Machine-learning estimates for possibly hypothetical materials (not simulated directly)

Crystal; Method; Remark; Result
Pca21 Bi2MoO6(100) on P4/nmm BaHBr(001); ML-r²SCAN+rVV10 with HSE06 band edges; -; band offset VBM(Bi2MoO6) − VBM(BaHBr) -1.40 eV
hexagonal LaBr3(10-10)/perovskite YScO3(001) heterojunction; ML-r²SCAN+rVV10 with HSE06 band edges; -; band offset VBM(LaBr3) − VBM(YScO3) -0.35 eV
Pna21 ZnGeN2(010) on R3c BiFeO3(11-20); ML-r²SCAN+rVV10 with HSE06 band edges; -; band offset VBM(ZnGeN2) − VBM(BiFeO3) 0.27 eV
Pnma SrCaGe(100) on R-3c Ga2O3(10-11), fit 2; ML-r²SCAN+rVV10 with HSE06 band edges; -; band offset VBM(SrCaGe) − VBM(Ga2O3) 4.08 eV
tetragonal ZnP2(001)/cubic ScNiSb(110) heterojunction; ML-r²SCAN+rVV10 with HSE06 band edges; -; band offset VBM(ZnP2) − VBM(ScNiSb) -1.16 eV
P63/mmc K3As(0001) on I-4 ZnGa2S4(100); ML-r²SCAN+rVV10 with HSE06 band edges; -; band offset VBM(K3As) − VBM(ZnGa2S4) 2.71 eV
orthorhombic CsCuO(010)/orthorhombic Zn2SnO4(010) [spinel (110)] heterojunction; ML-r²SCAN+rVV10 with HSE06 band edges; -; band offset VBM(CsCuO) − VBM(Zn2SnO4) 1.59 eV
orthorhombic KAs(001)/orthorhombic Al2TiO5(011) heterojunction; ML-r²SCAN+rVV10 with HSE06 band edges; -; band offset VBM(KAs) − VBM(Al2TiO5) 3.99 eV
cubic Li2S(110)/tetragonal KAgO(110) heterojunction; ML-r²SCAN+rVV10 with HSE06 band edges; -; band offset VBM(Li2S) − VBM(KAgO) 0.42 eV
cubic BaS(100)/orthorhombic MgTi2O5(001) heterojunction; ML-r²SCAN+rVV10 with HSE06 band edges; -; band offset VBM(BaS) − VBM(MgTi2O5) 1.70 eV
cubic GaP(110)/rhombohedral SrCN2(11-20) heterojunction; ML-r²SCAN+rVV10 with HSE06 band edges; -; band offset VBM(GaP) − VBM(SrCN2) 1.98 eV
tetragonal MgF2(100)/cubic SrN2O6(110) heterojunction; ML-r²SCAN+rVV10 with HSE06 band edges; -; band offset VBM(MgF2) − VBM(SrN2O6) -1.76 eV
tetragonal Ba2ZnN2(001)/tetragonal ZrO2(001) heterojunction, fit 3; ML-r²SCAN+rVV10 with HSE06 band edges; -; band offset VBM(Ba2ZnN2) − VBM(ZrO2) 4.95 eV
orthorhombic NdRhO3(001)/tetragonal ZnSiAs2(110) heterojunction; ML-r²SCAN+rVV10 with HSE06 band edges; 4f levels left out; band offset VBM(NdRhO3) − VBM(ZnSiAs2) -1.09 eV
R-3 YI3(0001) on P-3m1 Nd2O3(01-11), fit 2; ML-r²SCAN+rVV10 with HSE06 band edges; 4f levels left out; band offset VBM(YI3) − VBM(Nd2O3) -0.72 eV
trigonal SiO2(01-11)/pyrochlore La2Zr2O7(110) heterojunction; ML-r²SCAN+rVV10 with HSE06 band edges; -; band offset VBM(SiO2) − VBM(La2Zr2O7) -1.49 eV